We used a machine-learned model to estimate what the named method would give for every value below; these are not calculations or measurements. Some random noise has been added.

Turning to a complex of a substitutional In atom and W occupying one Ge site at nearest-neighbour separation in germanium, the ML-predicted HSE06 pairing energy (isolated neutral defects minus neutral pair, positive if bound) amounts to -0.10 eV.
The predicted relaxed separation work for Ir(111) deposited over 2.1 atoms/nm² of B on O-ended PtCoO2(0001) (delafossite structure) (remark: not checked against measurements), using ML-predicted r2SCAN, is 2.2 J/m2.
For a system consisting of the Ru interstitial placed at the IrGa (relaxed from COD 1523837)-on-Si(111) interface (remark: an idealized interface), the ML-predicted r2SCAN segregation energy is -1.7 eV.
For the binding energy (cost of moving the two defects far apart, all species neutral) of N at an interstitial site with a single Hf atom replacing Si as its nearest neighbour in Si (Fd-3m), ML-predicted HSE06 yields 2.2 eV.
